CsSnBi [C222₁, No. 20], (1 1 0) surface
functional: ML-r2SCAN
valence band maximum below the vacuum level: 3.32 eV

Ag₂GeTe₃ [Cmc2₁, No. 36], (0 1 0) surface
functional: ML-r²SCAN+rVV10
valence band maximum below the vacuum level: 5.10 eV

silicon nitride (Si₃N₄) [Imma, No. 74], (1 0 3) surface
functional: ML-r2SCAN
valence band maximum below the vacuum level: 5.78 eV

zinc chloride (ZnCl₂) [P3̄m1, No. 164], (011̄3) surface
functional: ML-r²SCAN+D4
valence band maximum below the vacuum level: 7.87 eV